Crystal & Space group & System & Theory & Remark & (0/-) CTL above the VBM [eV] \\
\hline
rhombohedral Ba$_2$Zr$_7$O$_{16}$ (barium zirconium oxide) & R-3 & Sn incorporated on the Zr sublattice (SnZr) & ML-r2SCAN with HSE06 band edges & further charges may be stable & 4.7 \\
InAl2As3 & Cc & Mg on Al's site & ML-r2SCAN+rVV10 with HSE06 band edges & further charges may be stable & 0.0 \\
rhombohedral AgErSe$_2$ (silver erbium selenide) & R-3m & Ti incorporated on the Er sublattice (TiEr) & ML-DD-RSH-CAM & further charges may be stable; 4f levels left out & 1.3 \\
triclinic CuP$_{10}$ (copper phosphide) & P-1 & Si incorporated on the P sublattice (SiP) & ML-r2SCAN+rVV10 with HSE06 band edges & further charges may be stable & 0.5 \\
monoclinic CuMg$_2$AlTe$_4$ (copper magnesium aluminum telluride) & Pc & Sb incorporated on the Te sublattice (SbTe) & ML-r2SCAN+rVV10 with HSE06 band edges & further charges may be stable & 0.8 \\
monoclinic MgBeB$_4$C$_4$ & Cm & Be-site vacancy (VBe) & ML-r2SCAN with HSE06 band edges & further charges may be stable & 0.2 \\
rhombohedral Li$_2$CdZnF$_6$ (lithium cadmium zinc fluoride) & R3 & Li-site vacancy (VLi) & ML-HSE06 & further charges may be stable & 0.9 \\
hexagonal WMoSe$_4$ (tungsten molybdenum selenide) & P-6m2 & Ni incorporated on the W sublattice (NiW) & ML-r2SCAN+rVV10 with HSE06 band edges & further charges may be stable & 0.7 \\
orthorhombic Cu$_2$ZnGeSe$_2$S$_2$ & Pmn2$_1$ & Li incorporated on the Zn sublattice (LiZn) & ML-DD-RSH-CAM & further charges may be stable & 0.1 \\
cubic Li$_6$CdCl$_8$ (lithium cadmium chloride) & Fm-3m & Li antisite on the Cd site (LiCd) & ML-HSE06 & further charges may be stable & 0.7 \\
orthorhombic SrGeN$_2$ & Pna2$_1$ & N interstitial (N$_{i}$) & ML-HSE06 & further charges may be stable & 2.0 \\
chalcopyrite CuBS$_2$ & - & F incorporated on the S sublattice (FS) & ML-HSE06 & further charges may be stable & 2.2 \\
rhombohedral HgAl$_4$Sb$_4$Te & R3m & Li incorporated on the Hg sublattice (LiHg) & ML-HSE06 & further charges may be stable & 0.0 \\
rhombohedral Zn$_3$Ta$_2$O$_8$ (zinc tantalum oxide) & R-3m & Li incorporated on the Zn sublattice (LiZn) & ML-r2SCAN with HSE06 band edges & further charges may be stable & 0.9 \\
rhombohedral Ca$_3$V$_2$O$_8$ (calcium orthovanadate) & R-3m & Cr incorporated on the vanadium sublattice (Cr$_{V}$) & ML-HSE06 & further charges may be stable & 3.4 \\
GeO2 & Pbcn & N on O's site & ML-HSE06 & further charges may be stable & 2.8 \\
monoclinic La$_2$Zr$_2$O$_7$ (lanthanum zirconate) & C2/m & Ca incorporated on the La sublattice (CaLa) & ML-r2SCAN with HSE06 band edges & further charges may be stable & 1.1 \\
monoclinic CdGeAsP & Cc & Al incorporated on the Ge sublattice (AlGe) & ML-r2SCAN with HSE06 band edges & further charges may be stable & 0.0 \\
hexagonal AlO (aluminum monoxide) & P-6m2 & Al-site vacancy (VAl) & ML-r2SCAN+rVV10 with HSE06 band edges & further charges may be stable & 0.8 \\
monoclinic Lu(SeO$_3$)F & P2$_1$/m & H interstitial (H$_{i}$) & ML-HSE06 & further charges may be stable & 3.3 \\
rhombohedral Sb$_2$TeSe$_2$ & R3m & N incorporated on the Se sublattice (NSe) & ML-HSE06 & further charges may be stable & 0.0 \\
orthorhombic Zn$_2$AlSiPSe$_4$ & C222$_1$ & Co incorporated on the P sublattice (CoP) & ML-r2SCAN+rVV10 with HSE06 band edges & further charges may be stable & 1.0 \\
orthorhombic BiCuHf$_2$N$_4$ (bismuth copper hafnium nitride) & Cmcm & Nb incorporated on the Hf sublattice (NbHf) & ML-HSE06 & further charges may be stable & 1.2 \\
monoclinic Ca$_3$AlN$_3$ (calcium aluminum nitride) & P2$_1$/c & C incorporated on the N sublattice (CN) & ML-r2SCAN with HSE06 band edges & further charges may be stable & 1.7 \\
orthorhombic Cs$_2$Rh$_3$Se$_4$ (cesium rhodium selenide) & Fmmm & Th incorporated on the Rh sublattice (ThRh) & ML-r2SCAN with HSE06 band edges & further charges may be stable & 1.6 \\
orthorhombic W$_2$O$_3$(NO$_4$)$_2$ & Pnma & P incorporated on the W sublattice (PW) & ML-HSE06 & further charges may be stable & 2.2 \\
MgPoO3 & P21/m & interstitial O & ML-DD-RSH-CAM & further charges may be stable & 2.2 \\
hexagonal GaN (gallium nitride) & P6$_3$mc & Mg incorporated on the Ga sublattice (MgGa) & ML-HSE06 & further charges may be stable & 0.2 \\
trigonal AgScSe$_2$ (silver scandium selenide) & P-3m1 & Mg incorporated on the Sc sublattice (MgSc) & ML-HSE06 & further charges may be stable & 0.0 \\
triclinic K$_2$SnSe$_3$ (potassium tin selenide) & P-1 & Sb incorporated on the Sn sublattice (SbSn) & ML-r2SCAN+rVV10 with HSE06 band edges & further charges may be stable & 1.6 \\
hexagonal Mg$_2$W$_3$S$_8$ (magnesium tungsten sulfide) & P6$_3$mc & P incorporated on the S sublattice (PS) & ML-HSE06 & further charges may be stable & 0.4 \\
monoclinic In$_2$TeSe$_2$ & Cc & Fe incorporated on the Te sublattice (FeTe) & ML-r2SCAN+rVV10 with HSE06 band edges & further charges may be stable & 0.9 \\